Surrogate-model predictions

Task: estimate the ML-r2SCAN+rVV10 result for HfGe2(010) [Cmcm] on top of Cu3TaSe4(100) [P-43m] (remark: this method failed a lab check: work of separation).
Answer: work of separation (WoS) 0.86 J/m²